Machine-learning estimates, not calculations

surrogate r2SCAN+rVV10 predicts that orthorhombic SrHfO3(001) on top of cubic MgAl2O4(110) has an interfacial work of separation of 2.83 J m⁻².